Properties predicted by machine learning for possibly hypothetical materials (not first-principles results).

V3B2/4H-SiC(000-1) metal-semiconductor junction | ML-r2SCAN with HSE06 band edges (remark: this method failed a lab check) | electron barrier: 1.41 eV
film of ScTi on a-HfO2 | ML-DFT (r2SCAN) (remark: a learned potential made the glass) | unrelaxed work of separation: 4.27 J/m²
amorphous Ge40Ga16Se23Te21 | an ML model of a learned potential | density: 4.98 g/cm³
NpNaCsS2O2 (space group Cmcm) | ML-DFT (r2SCAN) | estimated band gap: 0.85 eV